# Surrogate-model predictions for possibly hypothetical materials (not first-principles results)

Task: estimate the ML-HSE06 hybrid DFT result for Zn vacancy in Zn3O(SeO4)2 (P21/m) (remark: further charges may be stable).
Answer: ε(−/0) − Ev 1.22 eV

Q: What does ML-r2SCANh give for the sodium yttrium hafnium sulfide Na₃Y₃HfS₈ (R-3m)?
A: The ε(0) is 13.5.

Task: estimate the ML-r2SCAN with HSE06 band edges result for gallium nitride (10-10) with a TiRu overlayer (remark: this method failed a lab check).
Answer: barrier height ΦBn 0.64 eV

Task: estimate the ML-r2SCAN+rVV10 with HSE06 band edges result for the perovskite yttrium chromite (100)/trigonal tellurium(10-10) heterojunction.
Answer: valence-band edge of the film above that of the substrate -1.83 eV